Estimates, from a fitted model

ML-estimated static dielectric constant:
Zn6Ho2Ti4O17: 28.0
EuTiVO6: 20.5
MgCd2Ge2O7 [P-421m]: 9.5
Nd3OsO7: 23.2
Sr1.94Ca0.06TbNbCe0.018O6.04: 29.3
ZnFe2(SeS3)4: 9.1
Pr0.06Tb0.94N: 49.7
Ba2InNb0.95Ta0.05Mo0.02O6.06: 31.0
K0.2Cs0.8F: 8.1
Cd5P4O15: 9.5
Ta4GeO8: 22.1
EuFeSe3: 18.2
KCo(SO4)2: 6.4
MgSiTiO5: 18.1
Cu4Nb2O9: 14.5
BaCaTi2O6: 594
W6Br2O11 [Cmcm]: 12.1
orthorhombic TaDySnS6 [Pbcn]: 20.7
MgTeSe4: 19.1
Sr7Cd2Ru2O13: 14.2
Co2O3: 12.6
Al0.5In0.5N: 10.2
F13Li4RbSn2: 6.2
F: 2.82